All values below are estimates from a machine-learned model of what the named method would give, not calculations or measurements. Some random noise has been added.

Within the ML-r2SCAN+rVV10 approximation, the relaxed work of separation (cost per unit area of detaching the film, with the impurity on the more favourable face) for Y$_2$SiO$_5$(001) coated with Co(0001), with 1.0e15 atoms/cm² of B at the boundary (remark: this method failed a lab check: a work of adhesion's change between two substrates) takes the value about 1.48 J/m2.
In the case of Pt(001) deposited over 8.4 atoms/nm² of Zr on ZnO(10-10) (remark: not checked against measurements), the interfacial work of separation (both surfaces relaxed, impurity retained by the one that binds it more strongly) from ML-r2SCAN meta-GGA is 1.82 J/m2.
The binding energy (positive if they attract) (between neutral defects) that ML-HSE06 hybrid DFT assigns to the (Fe<sub>i</sub>–Mn<sub>Ge</sub>) defect complex in diamond-cubic Ge is 2.49 eV.
With ML-r2SCAN+rVV10, the work of separation (relaxed separated slabs minus the joined interface, per unit area, with the impurity on its preferred side) for tetragonal zirconia-structured HfO$_2$(001) covered first with B at 0.56 monolayer coverage and then with Rh(001) (remark: this method failed a lab check: a work of adhesion's change between two substrates) is 2.0 J/m2.
When the v_Te-Se_Te associate in ZnTe (F-43m) is treated with ML-HSE06 hybrid DFT, the binding energy E_b (neutral pair from neutral constituents, energy released on pairing) is about 0.11 eV.
ML-HSE06 hybrid DFT predicts the total vacancy-dopant binding energy for a monovacancy with three Sb and one Al substituted in its first shell in diamond cubic silicon (remark: all defects neutral) to be about 6.0 eV.
If ML-r2SCAN meta-GGA is used for Ni$_2$B(101) coated with Pt(111), with F at 4.2 atoms per nm² at the boundary (remark: not checked against measurements), the resulting work of separation (relaxed, with the impurity staying on whichever surface gives the lower energy) is about 1.70 J/m2.
We consider Zn(0001) in contact with C-terminated WC(0001) across an interface containing N at an areal density of 13.7 nm^-2 (remark: this method has passed no lab check, and failed one on pairs that react), for which the ML-r2SCAN+rVV10 separation energy per unit area (after relaxation, impurity kept on the side that minimizes the energy) is about 1.81 J/m2.
Property: interfacial work of separation (both surfaces relaxed, impurity retained by the one that binds it more strongly); system: the TiAl(101)/CaZrO$_3$(001) interface with Cl at a coverage of 2/3 ML (remark: not checked against measurements); ML-r2SCAN meta-GGA value: about 0.15 J/m2.
The ML-HSE06 hybrid DFT result for the binding energy Eb (neutral pair from neutral constituents, positive if bound) of a Se vacancy defect next to a S interstitial (Vac_Se–S_i) in zinc-blende ZnSe (F-43m) is 6.2 eV.
The ML-HSE06 hybrid DFT functional places the pair binding energy for neutral pair from neutral constituents (positive if bound) for the indium-aluminum pair (InGe–AlSi) in zinc-blende Si<sub>0.5</sub>Ge<sub>0.5</sub> (ordered mixed crystal) at 0.10 eV.
Our ML-HSE06 hybrid DFT estimate of the association energy (energy released on pairing) for neutral pair from neutral constituents for the Zr_Si-H_Ge complex in zinc blende Si0.5Ge0.5 (ordered arrangement of the alloy atoms) is 2.92 eV.
[ML-r2SCAN meta-GGA] The relaxed film-substrate work of separation for the Au(111)/OsO$_2$(110) stack with S impurities at 1.3e15 cm⁻² between the layers (remark: not checked against measurements) is 0.5 J/m2.
Checked the ML-HSE06 hybrid DFT trapping energy (energy released when the neutral cluster binds one more neutral interstitial) for the complex formed when the Nb interstitial joins the vacancy-centred Zn3V cluster in α-Ge and got 1.7 eV.
At the ML-r2SCAN meta-GGA level, the interface segregation energy (lowest-energy interface site minus semiconductor bulk site) for a single B atom replacing Si placed at the YGa-on-Si(111) interface (remark: an idealized interface) is -0.54 eV.
ML-r2SCAN+rVV10 relaxed adhesion energy (work per area to split the interface, minimized over which surface keeps the impurity) for Bi(0001)/NiSi(111) with B at 2.00 monolayer coverage between film and substrate (remark: this method has passed no lab check, and failed one on pairs that react): about 0.9 J/m2.
